{"compound": "B3F4", "space_group": "R-3m", "method": "ML-r2SCAN", "bandgap (r2SCAN, SOC not included) [eV]": 4.01}
{"compound": "YTa(AsO4)2(SeO4)", "space_group": "Cc", "method": "ML-r2SCAN", "bandgap (r2SCAN, SOC not included) [eV]": 3.87}
{"compound": "O7H9BrNiN", "space_group": "C2/c", "method": "ML-r2SCAN", "bandgap (r2SCAN, SOC not included) [eV]": 2.54}
{"compound": "Rb4HgI4", "space_group": "I4/m", "method": "ML-r2SCAN", "bandgap (r2SCAN, SOC not included) [eV]": 3.94}
{"compound": "TiO(SO4)", "space_group": "Pna2_1", "method": "ML-r2SCAN", "bandgap (r2SCAN, SOC not included) [eV]": 2.78}
{"compound": "RbAlTe2", "space_group": "C2/c", "method": "ML-r2SCAN", "bandgap (r2SCAN, SOC not included) [eV]": 2.57}
{"compound": "C2H7N3O", "space_group": "P2_1/c", "method": "ML-r2SCAN", "bandgap (r2SCAN, SOC not included) [eV]": 5.23}
{"compound": "C16H12N2O5Sr", "space_group": "C2/c", "method": "ML-r2SCAN", "bandgap (r2SCAN, SOC not included) [eV]": 3.27}
{"compound": "LiBePO4", "space_group": "R3", "method": "ML-r2SCAN", "bandgap (r2SCAN, SOC not included) [eV]": 7.13}
{"compound": "H22C23NCl5O3", "space_group": "C2/m", "method": "ML-r2SCAN", "bandgap (r2SCAN, SOC not included) [eV]": 2.83}
{"compound": "C12Li16FeO2S8", "space_group": "P-1", "method": "ML-r2SCAN", "bandgap (r2SCAN, SOC not included) [eV]": 1.01}
{"compound": "Ge14H12CdN6O2S2", "space_group": "P1", "method": "ML-r2SCAN", "bandgap (r2SCAN, SOC not included) [eV]": 2.22}